Machine-learning estimates for possibly hypothetical materials:

Task: estimate the ML-r2SCAN+rVV10 result for amorphous Ta₂₁.₇Si₃.₃Hf₃Ti₁.₈O₇₀.₃ (remark: a learned potential made the glass).
Answer: elastic modulus 92 GPa

Task: estimate the ML-r2SCAN result for the N-terminated diamond (111)–MoN interface.
Answer: interfacial energy 0.2 J m⁻²

Task: estimate the ML-r2SCAN result for amorphous Hf–Si–O–N (33.7 at.% Hf, 4.6 at.% Si, 32.1 at.% O and 29.6 at.% N) (remark: a learned potential made the glass).
Answer: static dielectric constant 22

Task: estimate the ML-HSE06 result for N_O in MgZnSnO₄ in P4₁22 (remark: further charges may be stable).
Answer: (1-/0) acceptor level above the valence band 2.2 eV

Task: estimate the ML-r2SCAN+rVV10 result for 1L-WSe₂ in contact with NbSe₂.
Answer: rigid work of separation 0.3 J m⁻²

Q: What does an ML model of a dielectric-dependent hybrid with spin–orbit coupling give for SrHfO3/BiLuO3 on Sr0.5Pb0.5SnO3(001) (remark: this method failed a lab check)?
A: The barrier height for holes going from the first layer to the second layer is -1.5 eV.

Task: estimate the ML-r2SCAN+rVV10 result for amorphous SbSeS (atomic ratio Sb:Se:S = 54:23:23) (remark: a learned potential made the glass).
Answer: elastic modulus 23 GPa

Q: What does ML-r2SCAN+U give for Mg14ZnGeO16 in Pmmm?
A: The me* is 0.6 m_0.

Task: estimate the ML-r2SCAN+rVV10 result for amorphous Si–Sr–O–N (32 at.% Si, 6.1 at.% Sr, 45.8 at.% O and 16.1 at.% N) (remark: a learned potential made the glass).
Answer: density 2.9 g/cm³

Q: What does ML-r2SCAN+rVV10 give for NiTe₂ in P-3m1?
A: The bare plasma frequency ωpl is 5.0 eV.

Task: estimate the ML-r2SCAN result for NaOH·H₂O in Pbca.
Answer: ε_inf 2.2

Task: estimate the ML-HSE06 result for the (0001) surface plane of AgZnFeF₆ in P-31c (from the bulk band edges).
Answer: ionization potential (IP) 7.1 eV

Task: estimate the ML-HSE06 result for MgCN₂ in P3m1.
Answer: predicted band-gap energy 4.9 eV

Task: estimate the ML-r2SCAN+rVV10 result for TiAl(101) on PbF2(110) (fluorite structure) (remark: this method failed a lab check).
Answer: work of separation 1.5 J m⁻²

Task: estimate the ML-r2SCAN result for BaSr₂₃Ca₈O₃₂ in P4/mmm (T/K = 300).
Answer: isotope-pure lattice thermal conductivity (LTC) 4 W/m·K

Task: estimate the ML-HSE06 with spin–orbit coupling result for the junction between InₓAl₁₋ₓAs (x = 0.0625) and Cd₀.₃₁₂₅Mg₀.₆₈₇₅S₀.₉₃₇₅Se₀.₀₆₂₅, pseudomorphic on GaAs(001) (remark: this method failed a lab check).
Answer: barrier height for holes going from the first layer to the second layer 1.7 eV